Estimated by a model fitted to DFT

## θ-Al2O3 (C2/m), Cd on Al's site next to K on Al's site
estimated HSE results
remark: shallow levels aren't counted
(0/-) CTL above the VBM: 1.22 eV

## 3C-carborundum, Cl in an interstitial position adjacent to substitutional Lu on the C site (Cl_i–Lu_C)
ML-estimated HSE results
remark: shallow levels aren't counted
(2+/+) CTL above the VBM: 1.12 eV

## gallium mononitride, substitutional Sr on the Ga site adjacent to substitutional C on the N site (SrGa–CN)
ML-predicted HSE results
remark: shallow levels aren't counted
(-/2-) CTL above the VBM: 2.38 eV

## fluorite calcium difluoride, Cr in an interstitial position adjacent to substitutional I on the F site (Cr_i–I_F)
ML-HSE results
remark: shallow levels aren't counted
(4+/3+) CTL above the VBM: 1.24 eV

## hafnium zirconate (Pc), native O interstitial adjacent to substitutional Sr on the Hf site (O_i–Sr_Hf), an ordered alloy
ML-estimated HSE results
remark: shallow levels aren't counted
(2-/4-) CTL above the VBM: 2.53 eV

## wurtzite ZnO (P63mc), interstitial Cr next to interstitial N
ML-HSE results
remark: shallow levels aren't counted
(2+/+) CTL above the VBM: 1.25 eV

## monoclinic zirconium(IV) oxide (P2_1/c), vanadium in an interstitial position adjacent to substitutional Ga on the Zr site
surrogate HSE results
remark: shallow levels aren't counted
(3+/2+) CTL above the VBM: 0.15 eV

## HfO2 (Pca21), Be on Hf's site next to a vacancy of O
ML-estimated HSE results
remark: shallow levels aren't counted
(2+/0) CTL above the VBM: 1.23 eV

## anatase TiO2 (I41/amd), Li on Ti's site next to Y on Ti's site
ML-predicted HSE results
remark: shallow levels aren't counted
(-/2-) CTL above the VBM: 1.48 eV

## aluminium nitride, substitutional Fe on the Al site adjacent to substitutional C on the N site (FeAl–CN)
ML-HSE results
remark: shallow levels aren't counted
(0/-) CTL above the VBM: 2.21 eV

## beta-Ga2O3 (C2/m), interstitial Ga next to interstitial Ga
ML-estimated HSE results
remark: shallow levels aren't counted
(4+/2+) CTL above the VBM: 3.08 eV

## bixbyite diindium trioxide, substitutional Lu on the In site adjacent to substitutional K on the In site (LuIn–KIn)
ML-estimated HSE results
remark: shallow levels aren't counted
(-/2-) CTL above the VBM: 1.1 eV

## gallium monoarsenide, substitutional Ti on the Ga site adjacent to substitutional Si on the As site (TiGa–SiAs)
ML-estimated HSE results
remark: shallow levels aren't counted
(0/-) CTL above the VBM: 1.15 eV

## elemental silicon, substitutional Au dopant adjacent to a substitutional Al dopant (AuSi–AlSi)
ML-estimated HSE results
remark: shallow levels aren't counted
(0/-) CTL above the VBM: 0.61 eV

## A-lanthanum sesquioxide, substitutional Y on the La site adjacent to substitutional W on the La site (YLa–WLa)
ML-HSE results
remark: shallow levels aren't counted
(3+/2+) CTL above the VBM: 2.81 eV

## cubic boron monoarsenide (F-43m), Fe in an interstitial position adjacent to substitutional Si on the As site (Fe_i–Si_As)
ML-estimated HSE results
remark: shallow levels aren't counted
(0/-) CTL above the VBM: 1.59 eV

## diamond (carbon), substitutional Zn dopant adjacent to a substitutional Si dopant (ZnC–SiC)
estimated HSE results
remark: shallow levels aren't counted
(0/-) CTL above the VBM: 3.78 eV

## α-quartz GeO2 (P3121), As on Ge's site next to Be on Ge's site
surrogate HSE results
remark: shallow levels aren't counted
(+/0) CTL above the VBM: 1.71 eV

## alpha-quartz SiO2 (P3221), Hf on Si's site next to interstitial Fe
ML-estimated HSE results
remark: shallow levels aren't counted
(2+/+) CTL above the VBM: 1.52 eV

## α-tin(II) oxide (P4/nmm), substitutional In on the Sn site adjacent to substitutional In on the Sn site (InSn–InSn)
ML-HSE results
remark: shallow levels aren't counted
(-/2-) CTL above the VBM: 0.27 eV

## zinc telluride, substitutional Sn on the Zn site adjacent to substitutional Mn on the Zn site (SnZn–MnZn)
estimated HSE results
remark: shallow levels aren't counted
(2+/+) CTL above the VBM: 0.78 eV

## rhombohedral LaAlO3 (R-3c), Mn on Al's site next to Sr on La's site
ML-estimated HSE results
remark: shallow levels aren't counted
(0/-) CTL above the VBM: 1.92 eV

## zinc-blende AlAs (F-43m), Nb on Al's site next to P on As's site
ML-estimated HSE results
remark: shallow levels aren't counted
(2+/+) CTL above the VBM: 0.52 eV

## cubic scandium sesquioxide (Ia-3), Co in an interstitial position adjacent to substitutional Al on the Sc site (Co_i–Al_Sc)
ML-estimated HSE results
remark: shallow levels aren't counted
(0/-) CTL above the VBM: 5.18 eV